Source of all values: a machine-learned model estimating the named method's output, not calculations or measurements. Some random noise has been added.

Method: surrogate r2SCAN; property: relaxed adhesion energy (work per area to split the interface, minimized over which surface keeps the impurity); structure: a layer of Zn(0001) on a substrate of B-ended W2B(001) (CuAl2 structure) with S at 4.3 atoms per nm² sandwiched between them (remark: not checked against measurements); value: about 0.8 J/m².
For a film of Zn(0001) on TiO2(110) (rutile structure) with S at a coverage of 2/3 ML at the interface (remark: this method failed a lab check: a work of adhesion's change between two substrates), we find the surrogate r2SCAN+rVV10 relaxed adhesion energy (work per area to split the interface, minimized over which surface keeps the impurity) to be 0.6 J/m2.
For the relaxed work of separation (cost per unit area of detaching the film, with the impurity on the more favourable face) for CoAl(110) on Ta-ended TaN(10-11) (tungsten carbide structure) with C at an areal density of 12.2 nm^-2 trapped beneath the film (remark: this method has passed no lab check, and failed one on pairs that react), the surrogate r2SCAN+rVV10 value is 3.82 J/m².
Next is Co(0001) bonded to fluorite-type CeO2(111) with 7.9 atoms/nm² of Cl in between (remark: not checked against measurements), where surrogate r2SCAN puts the work of adhesion (energy per area to part the interface into relaxed surfaces, leaving the impurity where the energy is lower) at about 0.41 J/m².
The surrogate r2SCAN+rVV10 data give the relaxed work of separation for a layer of Re(0001) on a substrate of tetragonal zirconia-type HfO2(101) with a sheet density of 8.9e14 N atoms per cm² sandwiched between them (remark: this method failed a lab check: a work of adhesion's change between two substrates) as 1.1 J/m².
Our surrogate r2SCAN+rVV10 estimate of the relaxed interfacial work of separation for the Ga(010)/WSi2(001) (molybdenum disilicide structure) junction incorporating F impurities at 8.7e14 cm⁻² (remark: this method has passed no lab check, and failed one on pairs that react) is 0.7 J/m2.
In the case of CoAl(110) on Mo-ended A15-type Mo3Si(001) with N at a coverage of 0.58 ML trapped beneath the film (remark: not checked against measurements), the relaxed work of adhesion from surrogate r2SCAN is 2.43 J/m2.
The relaxed interfacial work of separation that surrogate r2SCAN assigns to Nb-ended aluminium diboride-type NbB2(0001) covered first with a sheet density of 1.4e15 Cr atoms per cm² and then with Al(111) (remark: not checked against measurements) is 4.3 J/m².
In surrogate r2SCAN+rVV10, the relaxed separation energy per unit area associated with Li(110)/rock salt-type ZrN(001) with 2.9 atoms/nm² of Cr between film and substrate (remark: this method has passed no lab check, and failed one on pairs that react) is 2.2 J/m².
If surrogate r2SCAN+rVV10 is used for the Ti(0001)-on-Al-ended Ti2AlC(0001) (211 MAX structure) interface carrying B at 3.5 atoms per nm² (remark: this method has passed no lab check, and failed one on pairs that react), the resulting separation energy per unit area (after relaxation, impurity kept on the side that minimizes the energy) is 3.4 J/m².
Property: relaxed work of separation (cost per unit area of detaching the film, with the impurity on the more favourable face); system: spinel-type MgAl2O4(001) covered first with B at a dose of 7.7e14 cm^-2 and then with Sc(0001) (remark: not checked against measurements); surrogate r2SCAN value: about 0.79 J/m2.
The surrogate r2SCAN+rVV10 number for the separation energy per unit area (after relaxation, impurity kept on the side that minimizes the energy) of Cu(111) on B-ended aluminium diboride-type ZrB2(0001) with 3.3 Cl atoms per square nanometre trapped beneath the film (remark: this method has passed no lab check, and failed one on pairs that react) is 2.46 J/m2.
The surrogate r2SCAN value of the relaxed separation energy per unit area for Cr(110) on Fe2P-type Pd2Si(11-21) with S impurities at 6.6e14 cm⁻² between them (remark: not checked against measurements) is 0.6 J/m².
